Neural-network predictions for real and hypothetical materials (not simulated directly).

ML-DFT (r2SCAN) run on La2ZrCu6Si5Pd (space group Pnma, no. 62) finished: vibrational free energy (100 K) = 32 meV/atom
ML-DFT (r2SCAN) run on La3Er3TiZnS13 (space group P63) finished: total infrared intensity = 9780 km/mol
ML-r2SCAN+rVV10 run on lanthanum bismuth selenide (La4BiSe3) (space group Cmmm, no. 65) finished: absorption of a small sphere in water (700 to 1350 nm) = 21 μm²/μm³
ML-DFT (r2SCAN) run on Zr-Ta-Mo compound Zr2TaMo3 (space group R-3m, no. 166) finished: states at the Fermi level = 0.60 per eV per atom
ML-DFT (r2SCAN) run on Li3Ti2MnCr3Te12 (space group P4122, no. 91) finished: cohesive energy = 3.3 eV/atom
ML-r2SCAN with spin–orbit coupling run on MgMoON2 (space group C2221, no. 20) finished: conduction spin splitting = 0 meV
ML-hybrid DFT (HSE06) run on Se20H14N2Te8 (space group P-1, no. 2) finished: estimated least direct gap = 1.6 eV
ML-DFT (r2SCAN) run on Sc-Au compound Sc4Au7 (space group P21/c, no. 14), (0 1 0)-oriented surface finished: tensile surface stress averaged over directions = 1.1 N/m